ML estimates for materials that may not exist

We ran ML-r2SCAN meta-GGA on Ga1 Ge6 in P4/nbm and found that its lowest plasmon excitation energy is 16.2 eV.

When La6 Rh1 Sb2 in P-62m is calculated with ML-r2SCAN meta-GGA, the largest principal value of ωp is 1.92 eV.

We ran ML-r2SCAN meta-GGA on Co3Sn4PdRh in R3m and found that its universal anisotropy is 0.45.

We ran ML-r2SCAN meta-GGA on Fe2 N3 P1 in Cmc2₁ and found that its K is 187 GPa.

We ran ML-r²SCAN+rVV10 on 63.9SiO₂-14.3P₂O₅-12.9La₂O₃-8.8Al₂O₃ glass (mol%) (remark: a learned potential made the glass) and found that its mean bond length is 1.887 Å.

We ran ML-r²SCAN+U on K9Li27Co8O28 in P21/c and found that its me* along c is 24.5 m0.

We ran ML-r2SCAN meta-GGA on the (100) surface plane of full-Heusler Fe₂VGe and found that its directionally averaged tensile surface stress is 2.77 N/m.

We ran ML-r²SCAN+rVV10 on Eu1 I1 O3 Sn3 in F-43m and found that its ε2 at 633 nm is 1.5.

We ran ML-r²SCAN+U and HSE06 on CaV2O(AsO4)2 in Pnma and found that its refractive index (RI) is 1.92.

We ran ML-r²SCAN+rVV10 on Ba2 Ge1 Sn2 in Cmmm and found that its reflectance at 550 nm is 43.6 %.

We ran ML-r2SCAN meta-GGA on ScRu6Si4 in P-6m2 and found that its average phonon wavenumber is 236 cm^-1.

When N1 O3 Pa1 Ra2 in Immm is calculated with ML-r2SCAN meta-GGA, the energy offset between the first and second valence bands is 0.938 eV.